# Values estimated by a neural network

When ScAl$_7$V$_3$Ni$_3$Ru$_4$ (Cmme, orthorhombic) is calculated with ML-r2SCAN, the estimated energy gap is 0.0 eV. When ZnNiPd$_2$Pt$_{12}$Rh$_2$ (C2/m, monoclinic) is calculated with ML-r2SCAN, the estimated energy gap is 0.0 eV.